Estimated by a model fitted to DFT

With ML-estimated HSE06, we obtain for a C_O substitution next to niobium substituting for silicon in α-quartz SiO2 a pair binding energy (C_O(0) + Nb_Si(+1) → C_O–Nb_Si(+1)) of 0.54 eV.
Calculations on a single Li atom replacing Sr adjacent to Ta on the Sr sublattice in tetragonal SrTiO3 (I4/mcm) with ML-estimated HSE06 yield a binding energy of the pair in charge state +2 of 0.24 eV.
Calculations on the Be_Hf-C_O complex in m-HfO2 with surrogate HSE06 yield a binding energy of the -4 complex of -0.96 eV.
With ML-estimated HSE06, we obtain for a Cu interstitial paired with a vanadium interstitial in cubic GaAs a binding energy for (Cuᵢ-vanadiumᵢ) (q = +2) formed from Cuᵢ (q = +1) + vanadiumᵢ (q = +1) (positive means attraction) of 0.1 eV.